These calculated values have been blurred a little, so none is exact

Q: What does approximate HSE06 give for the Si_Ge-H_i pair in diamond-cubic Ge [Fd-3m]?
A: The +1/-1 ionization level above the VBM is 0.4 eV.

Q: What does approximate HSE06 give for a missing Zr atom in ZrSiO4 [I41/amd] (remark: the host may rearrange around v_Zr(0))?
A: The transition level above valence band (0/-2) is 1.79 eV.

Task: estimate the approximate HSE06 result for the Hf_Al substitutional defect in the first coordination shell of substitutional Si on the Al site in θ-Al2O3 [C2/m].
Answer: transition level above valence band (-1/-2) 6.47 eV

Q: What does approximate HSE06 give for F on the O sublattice as a nearest neighbour of C on the O sublattice in o-HfO2 [Pca21] (remark: the host may rearrange around C_O–F_O(+7); C_O–F_O(+7) may not be converged; the host may rearrange around C_O–F_O(+5); C_O–F_O(+5) may not be converged)?
A: The +7/+5 level relative to the VBM is 1.79 eV.

Task: estimate the approximate HSE06 result for Ge on Si's site next to S on O's site in alpha-quartz SiO2 [P3221].
Answer: ε(0/-1) above the valence band maximum 7.01 eV

Task: estimate the approximate HSE06 result for Si occupying one La site next to the Zr-on-La substitution in A-type La2O3 (remark: the host may rearrange around Si_La–Zr_La(0)).
Answer: transition level for +2/0 relative to the VBM 4.13 eV

Task: estimate the approximate HSE06 result for a nearest-neighbor pair of Zr substituting for Al and C at a N site in wurtzite AlN.
Answer: +3/+1 ionization level above the VBM 0.5 eV

Task: estimate the approximate HSE06 result for the Li-on-Ga substitution as a nearest neighbour of H at an interstitial site in beta-Ga2O3 [C2/m] (remark: the host may rearrange around Li_Ga–H_i(+2)).
Answer: transition level above valence band (+2/+1) 0.65 eV